Surrogate-model predictions

monoclinic zirconium oxide (P2_1/c), Ge_Zr–Mo_Zr pair | surrogate HSE06 hybrid DFT | pair binding energy (positive means attraction) for neutral defects: 0.11 eV
α-aluminium oxide, C_Al–S_O pair | ML-estimated HSE06 hybrid DFT (remark: shallow levels aren't counted) | transition level ε(0/1-) measured from the VBM: 5.07 eV
monoclinic hafnium dioxide (P2_1/c), Nb_Hf–P_Hf pair | ML-estimated HSE06 hybrid DFT | pair binding energy (positive means attraction) for Fermi level at the host's own trapped hole's level: 0.23 eV
AlN (P63mc), Ge migration by the interstitial mechanism, wurtzite, charge +2 | ML-r2SCAN meta-GGA | migration barrier: 1.02 eV
cadmium(II) telluride, interstitial vanadium diffusion, net charge 0 | estimated r2SCAN meta-GGA | migration barrier: 0.72 eV
diamond cubic Si (Fd-3m), Zn on Si's site next to interstitial N | ML-estimated HSE06 hybrid DFT | pair binding energy (positive means attraction) for neutral defects: 1.73 eV
monoclinic hafnium zirconate (Pc), Ge_Zr–V_O pair, ordered alloy | surrogate HSE06 hybrid DFT (remark: shallow levels aren't counted) | transition level ε(0/1-) measured from the VBM: 4.41 eV
h-boron nitride (P6_3/mmc), As_B–Mn_B pair | estimated HSE06 hybrid DFT | pair binding energy (positive means attraction) for (As_B-Mn_B)[1+] from As_B[1+] + Mn_B[0]: 1.54 eV